Estimated by a model fitted to DFT

{"formula": "baddeleyite-type HfO₂", "case": "niobium–carbon complex (Nb(Hf)–Cᵢ)", "xc": "ML-estimated HSE06", "binding energy (positive means attraction) for Nb(Hf)′ + Cᵢ′′ ⇌ (Nb(Hf)-Cᵢ)′′′ [eV]": 0.23}
{"formula": "zincblende BAs", "case": "potassium–nickel complex (K(B)–Ni(B))", "xc": "surrogate HSE06", "binding energy (positive means attraction) for K(B)′ + Ni(B)′ ⇌ (K(B)-Ni(B))′′ [eV]": 0.21}
{"formula": "zincblende InP", "case": "hydrogen–manganese complex (Hᵢ–Mnᵢ)", "xc": "estimated HSE06", "remark": "shallow levels aren't counted", "trap level E_t − E_v (0/1+) [eV]": 1.09}
{"formula": "ordered Hf₀.₅Zr₀.₅O₂", "sg": "No. 7", "case": "nitrogen–vacancy complex (N(O)–V(Hf)), ordered arrangement of the alloy atoms", "xc": "estimated HSE06", "binding energy (positive means attraction) for N(O)′ + V(Hf)′′′′ ⇌ (N(O)-V(Hf))′′′′′ [eV]": -0.68}
{"formula": "zincblende GaAs", "sg": "No. 216", "case": "lutetium–lithium complex (Lu(Ga)–Liᵢ)", "xc": "ML-HSE06", "binding energy (positive means attraction) for Lu(Ga)× + Liᵢ• ⇌ (Lu(Ga)-Liᵢ)• [eV]": 0.09}
{"formula": "rocksalt MgO", "case": "hafnium–hafnium complex (Hf(Mg)–Hf(Mg))", "xc": "estimated HSE06", "remark": "shallow levels aren't counted", "trap level E_t − E_v (1+/2+) [eV]": 5.19}
{"formula": "Sc2O3", "sg": "Ia-3", "case": "Zr migration by the interstitial mechanism, bixbyite, charge +4", "xc": "estimated r²SCAN", "migration barrier [eV]": 2.26}
{"formula": "rutile SnO2", "sg": "P42/mnm", "case": "Sb on Sn's site next to Sn on O's site", "xc": "ML-HSE06", "binding energy (positive means attraction) for Sb(Sn)• + Sn(O)• ⇌ (Sb(Sn)-Sn(O))•• [eV]": 0.1}
{"formula": "4H-SiC", "sg": "P63mc", "case": "Au on C's site next to interstitial vanadium (V, which isn't a vacancy)", "xc": "estimated HSE06", "remark": "shallow levels aren't counted", "trap level E_t − E_v (2-/1-) [eV]": 2.84}
{"formula": "gallium oxide Ga₂O₃", "sg": "No. 12", "case": "palladium diffusing interstitially, β-phase, doubly positive", "xc": "ML-predicted HSE06", "migration barrier [eV]": 0.85}
{"formula": "2H-AlN", "case": "yttrium–carbon complex (Y(Al)–Cᵢ)", "xc": "estimated HSE06", "binding energy (positive means attraction) for Fermi level at the valence band maximum [eV]": 0.35}
{"formula": "cubic ZnTe", "case": "chlorine–lithium complex (Clᵢ–Liᵢ)", "xc": "surrogate HSE06", "binding energy (positive means attraction) for Clᵢ• + Liᵢ• ⇌ (Clᵢ-Liᵢ)•• [eV]": -0.05}
{"formula": "zinc oxide ZnO", "sg": "No. 186", "case": "silver diffusing interstitially, wurtzite, doubly positive", "xc": "estimated r²SCAN", "migration barrier [eV]": 0.52}
{"formula": "c-BN", "case": "sulfur–strontium complex (S(N)–Sr(B))", "xc": "ML-HSE06", "binding energy (positive means attraction) for Fermi level at the conduction band minimum [eV]": 0.79}
{"formula": "fluorite CaF₂", "case": "scandium–copper complex (Sc(Ca)–Cuᵢ)", "xc": "ML-estimated HSE06", "binding energy (positive means attraction) for Sc(Ca)• + Cuᵢ•• ⇌ (Sc(Ca)-Cuᵢ)••• [eV]": -0.63}
{"formula": "diamond cubic Si", "case": "silver–antimony complex (Ag(Si)–Sb(Si))", "xc": "ML-estimated HSE06", "binding energy (positive means attraction) for Ag(Si)′ + Sb(Si)• ⇌ (Ag(Si)-Sb(Si))× [eV]": 0.76}